According to ML-HSE06, the (001) surface of ZnAl2Se4 [C2/m] (from the bulk band edges) has a VBM depth below vacuum of 6.00 eV.
According to an ML model of a dielectric-dependent hybrid + spin-orbit coupling, the junction between BaSnxTi1−xO3 (x = 0.25) and PbHfO3 on a (001) NdScO3 substrate (remark: this method failed a lab check) has a conduction band lineup (second layer measured from the first layer) of 0.59 eV.
At the ML-r²SCAN level, ordered Sr0.25Ca0.75Sn2P2 [P2_1/m] shows an electron effective mass m* of 0.37 m_e.
At the ML-r²SCAN+rVV10 with HSE06 band edges level, Li on Sn's site in SnF4 [I4/mmm] (in the growth that favours it most) (remark: further charges may be stable) shows an energy of defect formation with the Fermi level at the gap centre of 4.34 eV.
According to ML-r²SCAN+rVV10, amorphous germanium-tellurium-sulfur (15 at.% Ge, 67 at.% Te and 18 at.% S) (remark: a learned potential made the glass) has a mass density ρm of 5.01 g/cm³.
According to ML-r²SCAN+rVV10, amorphous Hf76Al24 oxide (remark: a learned potential made the glass) has a mass density ρm of 8.36 g/cm³.
According to ML-r²SCAN, a-(Hf0.54Ge0.46)O2 (remark: a learned potential made the glass) has a total dielectric constant (electronic + ionic) of 12.9.
At the ML-r²SCAN+rVV10 level, amorphous Cu73Fe27 at 1.859 g/cm³ (remark: a learned potential made the glass) shows an elastic modulus of 101 GPa.
According to ML-r²SCAN, Be2BrCoO3 [R-3c] has a hole effective mass of 2.51 m_e.
At the ML-G0W0 with spin-orbit coupling level, SnSi3O8 [P3221] shows an estimated VBM–CBM gap of 7.37 eV.
At the ML-r²SCAN+rVV10 level, R-3m Y2C(0001) on P63/mmc Hf2S(0001) (remark: this method failed a lab check) shows a W_sep of 2.99 J m-2.
According to ML-r²SCAN, ScPd on a ZnSe(110) substrate has an interfacial energy of -0.44 J m-2.
According to ML-r²SCAN, Pt5S [P-62m] has a modulus of rigidity of 31.6 GPa.
At the ML-r²SCAN+U level, B2MnO6Sr2 [C2/m] shows a hole effective mass of 7.3 m_e.
According to ML-r²SCAN+rVV10 with HSE06 band edges, La2O2S(0001)/Mg2Sn(111) has a valence band lineup (film measured from the substrate) of -3.47 eV.
According to ML-r²SCAN with HSE06 band edges, S on H's site in NbHS2 [R3m] (remark: further charges may be stable) has an ε(1+/0) − Ev of 1.27 eV.